Task: estimate the ML-r²SCAN+rVV10 result for Te$_{14}$H$_{12}$BrNO (space group C2).
Answer: volume 23.0 Å3/atom